InP/Hg0.1875Zn0.125Cd0.25Mg0.4375S0.75Se0.25 on InP(001) / ML-HSE06 + SOC (remark: this method failed a lab check) / valence band offset of InP with respect to Hg0.1875Zn0.125Cd0.25Mg0.4375S0.75Se0.25 0.83 eV